Approximate values from a learned model:

According to ML-r2SCAN meta-GGA, tetragonal CuNi3Se4 (P-4m2, tetragonal) has a predicted band gap of 0.00 eV.